Machine-learning estimates, not calculations

B1 HoS(100) grown on orthorhombic CuTe(001) | surrogate r2SCAN+rVV10 | interfacial work of separation 0.88 J/m²
trigonal SrMg2As2(0001) grown on tetragonal CaHCl(001) | surrogate r2SCAN+rVV10 | interfacial work of separation 0.31 J/m²
P-AuBr(001) grown on cubic CoCr2O4(100) | surrogate r2SCAN+rVV10 | interfacial work of separation 0.36 J/m²
hexagonal Hf(10-11) grown on orthorhombic MoGe2(001) | surrogate r2SCAN+rVV10 | interfacial work of separation 4.25 J/m²
Cmcm VB(010) on Im-3m Nb(110) | surrogate r2SCAN+rVV10 | interfacial work of separation 5.3 J/m²
cubic Ca(100) grown on cubic LaSe(100) | surrogate r2SCAN+rVV10 | interfacial work of separation 0.73 J/m²
cubic ScAl3(100) grown on zircon-type ZrSiO4(110) | surrogate r2SCAN+rVV10 (remark: this method failed a lab check: work of separation) | interfacial work of separation 1.3 J/m²
orthorhombic MgB4(001) grown on scheelite-type CaZnF4(001) | surrogate r2SCAN+rVV10 | interfacial work of separation 1.19 J/m²